Surrogate-model predictions for possibly hypothetical materials (not first-principles results):

With ML-DFT (r2SCAN), we obtain for Y2Pd4ZnGa3 [P-4m2] a lowest plasma frequency of 3.95 eV. Calculations on RbMgAsCl6 [P312] with ML-r²SCAN+rVV10 yield a gap slope with pressure of -6 meV/GPa. With ML-r²SCAN+rVV10, we obtain for amorphous Hf74Zr16Mo10 oxide (remark: a learned potential made the glass) a mean bond length of 2.098 Å. With ML-DFT (r2SCAN), we obtain for Ba2Ca3Al5Sn [P-6m2] a highest plasma frequency of 2.38 eV.